Surrogate-model predictions

| Compound | Functional | Remark | Work of separation [J/m^2] |
|---|---|---|---|
| Pnma BaBr2(100)/P4/mmm K2PtCl4(001) junction | ML-estimated r2SCAN+rVV10 | - | 0.14 |
| I-4 Ni3P(110) on P4/mmm MnPd(001) | ML-estimated r2SCAN+rVV10 | - | 3.31 |
| V<sub>2</sub>GaC(0001) (P6<sub>3</sub>/mmc) grown on MgPd(110) (Pm-3m) | ML-estimated r2SCAN+rVV10 | - | 3.56 |
| P-6m2 MoP(0001) on P21/c Pb2O3(100) | ML-estimated r2SCAN+rVV10 | this method failed a lab check: work of separation | 3.39 |
| Nb(110) (Im-3m) grown on Sb<sub>2</sub>Se<sub>3</sub>(101) (Pnma) | ML-estimated r2SCAN+rVV10 | this method failed a lab check: work of separation | 2.93 |
| P42/mnm TaO2(100) on I4/mmm In(101) | ML-estimated r2SCAN+rVV10 | - | 0.38 |
| Fm-3m NaI(100) on P4mm BaTiO3(100) | ML-estimated r2SCAN+rVV10 | - | 0.35 |
| MnTiO<sub>3</sub>(01-12) (R-3) grown on Rb<sub>2</sub>Se(110) (Fm-3m) | ML-estimated r2SCAN+rVV10 | - | 0.6 |